* Gd₃Y₂Bi₅Te₁₀O₅ (P4/nmm, no. 129): ML-r2SCAN+rVV10 shifted to the HSE06 gap ideal solar cell efficiency for a 0.5 μm thick absorber with direct absorption only 17 %
* Sc₅AuAl₄ (P4/mmm, no. 123): ML-r2SCAN energy of the lowest plasmon mode 14 eV